1. C12H17IO3 [P3], at 300 K: ML-r²SCAN+rVV10 monoisotopic lattice thermal conductivity 1.2 W/mK
2. KF2 [P-4n2], at T = 300 K: ML-r²SCAN+rVV10 monoisotopic lattice thermal conductivity 1.7 W/mK
3. Sr2InGaS5 [Cmc21], at 300 K: ML-r2SCAN monoisotopic lattice thermal conductivity 1.5 W/mK
4. V2InLi3O8 [P1], at T = 300 K: ML-r2SCAN monoisotopic lattice thermal conductivity 3.1 W/mK
5. Zn2Be3Ca3Te8 [P-6], at T = 300 K: ML-r²SCAN+rVV10 monoisotopic lattice thermal conductivity 1.3 W/mK
6. KLaMgTeO6 [Pc], at 300 K: ML-r2SCAN monoisotopic lattice thermal conductivity 3 W/mK
7. K2SnSi3As6 [C2/c], temperature: 300: ML-r²SCAN+rVV10 directionally averaged lattice thermal conductivity κl at room temperature for a monoisotopic composition (Peierls–Boltzmann equation, r2SCAN) 1.0 W/mK
8. VCaRbO4 [P21/c], temperature: 300: ML-r2SCAN directionally averaged lattice thermal conductivity κl at room temperature for a monoisotopic composition (Peierls–Boltzmann equation, r2SCAN) 0.9 W/mK